# Values estimated by a neural network for real and hypothetical materials (not first-principles results)

[ML-r2SCAN meta-GGA] Sn3Zr2O5Cl4 (space group Cmcm), (112) surface, from the bulk band edges: IP = 6.15 eV
[ML-r2SCAN meta-GGA] Sr2Mg2As3 (space group C2/m), (010) surface, from the bulk band edges: IP = 3.63 eV
[ML-r2SCAN+U] AgMo2O7 (space group P2_1), (100) surface, from the bulk band edges: IP = 8.00 eV
[ML-r2SCAN meta-GGA] Sr2Zr3BrN5 (space group R3), (10-14) surface, from the bulk band edges: IP = 3.41 eV
[ML-HSE06 hybrid DFT] strontium molybdate (SrMoO4) (space group C2/m), (110) surface, from the bulk band edges: IP = 7.62 eV
[ML-r2SCAN meta-GGA] AgBaPS4 (space group C2), (10-1) surface, from the bulk band edges: IP = 5.35 eV
[ML-HSE06 hybrid DFT] CuCd2(VO4)2 (space group P-1), (100) surface, from the bulk band edges: IP = 7.89 eV
[ML-r2SCAN meta-GGA] Ba5Ra5Hf2N8F4 (space group Cmcm), (010) surface, from the bulk band edges: IP = 1.82 eV
[ML-HSE06 hybrid DFT] BaScPO5 (space group P3_221), (10-10) surface, from the bulk band edges: IP = 7.64 eV
[ML-r2SCAN meta-GGA] Sn(NO3)2 (space group Cmc2_1), (110) surface, from the bulk band edges: IP = 7.49 eV
[ML-HSE06 hybrid DFT] K2W2S7 (space group C2/m), (010) surface, from the bulk band edges: IP = 5.51 eV
[ML-HSE06 hybrid DFT] MgCdBe2Se4 (space group I-42m), (102) surface, from the bulk band edges: IP = 6.40 eV
[ML-r2SCAN meta-GGA] CaCo2O4 (space group Fd-3m), (111) surface, from the bulk band edges: IP = 2.92 eV
[ML-r2SCAN+rVV10] Ca2PO3N (space group Pnma), (210) surface, from the bulk band edges: IP = 5.34 eV
[ML-r2SCAN meta-GGA] Be2Si2C3 (space group I-4m2), (001) surface, from the bulk band edges: IP = 4.18 eV
[ML-r2SCAN+rVV10] Cs2TeSe3 (space group P2_1/c), (010) surface, from the bulk band edges: IP = 4.48 eV
[ML-HSE06 hybrid DFT] CaRuF6 (space group P-1), (100) surface, from the bulk band edges: IP = 8.52 eV
[ML-HSE06 hybrid DFT] RbBaSbO4 (space group Pnma), (112) surface, from the bulk band edges: IP = 7.11 eV
[ML-HSE06 hybrid DFT] Y2CdSe4 (space group Fd-3m), (110) surface, from the bulk band edges: IP = 6.12 eV
[ML-HSE06 hybrid DFT] cesium periodate (CsIO4) (space group Pnma), (101) surface, from the bulk band edges: IP = 8.33 eV
[ML-r2SCAN+rVV10] ScGaSb2 (space group I-42d), (001) surface, from the bulk band edges: IP = 4.95 eV
[ML-HSE06 hybrid DFT] Ba2NiN2 (space group I4/mmm), (105) surface, from the bulk band edges: IP = 3.25 eV
[ML-HSE06 hybrid DFT] SrGe2Pb6O11 (space group P-1), (01-3) surface, from the bulk band edges: IP = 5.70 eV
[ML-HSE06 hybrid DFT] ZnSb2Se2O4F12 (space group P-1), (1-10) surface, from the bulk band edges: IP = 10.16 eV